Machine-learning estimates, not calculations

When a pair made of an As-on-B antisite and a La-for-B substitution (As_B–La_B) in cubic BAs (#216) is calculated with ML-HSE06 hybrid DFT (remark: shallow levels aren't counted), the transition level ε(2+/+) measured from the VBM is 0.87 eV.

When F on O's site next to interstitial C in alpha-quartz SiO2 (P3221) is calculated with ML-estimated HSE06 hybrid DFT (remark: shallow levels aren't counted), the transition level ε(0/-) measured from the VBM is 4.39 eV.

We ran estimated HSE06 hybrid DFT on I on O's site next to Si on Al's site in θ-Al2O3 (C2/m) (remark: shallow levels aren't counted) and found that its transition level ε(2+/0) measured from the VBM is 5.01 eV.

We ran surrogate HSE06 hybrid DFT on Ga on Hf's site next to La on Hf's site in HfSiO4 (I41/amd) (remark: shallow levels aren't counted) and found that its transition level ε(+/0) measured from the VBM is 0.24 eV.

When a pair made of a P substitutional and a vanadium substitutional in diamond (C) is calculated with estimated HSE06 hybrid DFT (remark: shallow levels aren't counted), the transition level ε(2+/+) measured from the VBM is 1.09 eV.

When a pair made of a F-for-O substitution and interstitial Zn (F_O–Zn_i) in B4 ZnO is calculated with estimated HSE06 hybrid DFT (remark: shallow levels aren't counted), the transition level ε(3+/+) measured from the VBM is 2.13 eV.

When Zr on Hf's site next to interstitial Na in monoclinic HfO2 (P21/c) is calculated with ML-predicted HSE06 hybrid DFT (remark: shallow levels aren't counted), the transition level ε(+/0) measured from the VBM is 5.22 eV.

When C on O's site next to Cl on O's site in cubic Y2O3 (Ia-3) is calculated with ML-predicted HSE06 hybrid DFT (remark: shallow levels aren't counted), the transition level ε(+/0) measured from the VBM is 3.24 eV.

When a pair made of a Zr-for-Al substitution and the As vacancy (Zr_Al–V_As) in cubic AlAs is calculated with ML-HSE06 hybrid DFT (remark: shallow levels aren't counted), the transition level ε(-/2-) measured from the VBM is 2.05 eV.

When a pair made of a Nb-for-Zn substitution and a Si-for-Zn substitution (Nb_Zn–Si_Zn) in zinc blende ZnS (#216) is calculated with surrogate HSE06 hybrid DFT (remark: shallow levels aren't counted), the transition level ε(3+/2+) measured from the VBM is 1.66 eV.

When a pair made of a C-for-N substitution and a Fe interstitial (C_N–Fe_i) in wurtzite GaN is calculated with ML-predicted HSE06 hybrid DFT (remark: shallow levels aren't counted), the transition level ε(2+/+) measured from the VBM is 0.66 eV.

When a La-vacancy complex (La_Si–V_Si) in c-Si is calculated with ML-estimated HSE06 hybrid DFT (remark: shallow levels aren't counted), the transition level ε(+/0) measured from the VBM is 0.37 eV.

When a pair made of a N-for-O substitution and a C interstitial (N_O–C_i) in bixbyite Sc2O3 is calculated with estimated HSE06 hybrid DFT (remark: shallow levels aren't counted), the transition level ε(5+/3+) measured from the VBM is 0.37 eV.

We ran ML-predicted HSE06 hybrid DFT on a pair made of a Nb-for-In substitution and a Si-for-O substitution (Nb_In–Si_O) in c-In2O3 (remark: shallow levels aren't counted) and found that its transition level ε(4+/2+) measured from the VBM is 1.39 eV.

When a pair made of an Ag-for-Si substitution and a C-for-N substitution (Ag_Si–C_N) in beta-Si3N4 (#176) is calculated with estimated HSE06 hybrid DFT (remark: shallow levels aren't counted), the transition level ε(+/0) measured from the VBM is 0.98 eV.

We ran ML-estimated HSE06 hybrid DFT on Si on B's site next to Ti on B's site in h-BN (P63/mmc) (remark: shallow levels aren't counted) and found that its transition level ε(-/2-) measured from the VBM is 5.33 eV.